Formula  Symmetry  Method  net magnetic moment μ [μ_B/atom]
Hf4NiH5  I-4m2  ML-r²SCAN  0.001
tetragonal KPt9Zn4 intermetallic  #140  ML-r²SCAN  0.000